Output of a DFT surrogate (not simulated directly).

A (100)-oriented surface of Rb<sub>2</sub>XeF<sub>6</sub> in Cmce was studied in ML-r²SCAN, where its valence band maximum below the vacuum level equals 6.61 eV.
A (11-20)-oriented surface of HfMgO<sub>3</sub> in R3c was studied in ML-r²SCAN, where its valence band maximum below the vacuum level equals 6.77 eV.
Within ML-r²SCAN+rVV10, the (100) surface of C8H6N2 in P212121 is found to have a valence band maximum below the vacuum level of 5.50 eV.
The (210) surface of Ca3Au2NCl5 in P42/ncm was studied in ML-r²SCAN, where its valence band maximum below the vacuum level equals 5.25 eV.
Within ML-r²SCAN, a (310)-oriented surface of TaLaS<sub>4</sub> in I4<sub>1</sub>/amd is found to have a valence band maximum below the vacuum level of 6.49 eV.
Within ML-r²SCAN, a (001)-oriented surface of NaSbO<sub>3</sub> in C2/m is found to have a valence band maximum below the vacuum level of 5.31 eV.
The (0001) surface of Cs2NaP in P63/mmc was studied in ML-r²SCAN+rVV10, where its valence band maximum below the vacuum level equals 1.53 eV.
Within ML-r²SCAN, a (010)-oriented surface of BiCsO<sub>3</sub> in Pnna is found to have a valence band maximum below the vacuum level of 5.00 eV.
Within ML-r²SCAN, the (010) surface of Cs2Cd3SiP4 in C222 is found to have a valence band maximum below the vacuum level of 1.58 eV.
Within ML-r²SCAN, a (10-10)-oriented surface of WYN<sub>3</sub> in R3c is found to have a valence band maximum below the vacuum level of 5.20 eV.
Within ML-r²SCAN+rVV10, a (110)-oriented surface of Zn<sub>2</sub>Mn<sub>3</sub>Sc<sub>2</sub>Te<sub>2</sub>S<sub>6</sub> in Cmc2<sub>1</sub> is found to have a valence band maximum below the vacuum level of 5.61 eV.
A (0001)-oriented surface of IrCrAg<sub>2</sub>S<sub>4</sub> in P-3m1 was studied in ML-r²SCAN, where its valence band maximum below the vacuum level equals 4.33 eV.